## monoclinic ordered MgTe₀.₅Se₀.₅ (space group #3), point defect Te_Mg
ML-r²SCAN+rVV10 with HSE06 band edges results
remark: further charges may be stable
transition level below conduction band (+1/0): 2.2 eV

## tetragonal Ca₂Pd₂V₄P (calcium palladium vanadium phosphide) (space group #139)
ML-r2SCAN meta-GGA results
unscreened plasma energy of free electrons: 2.3 eV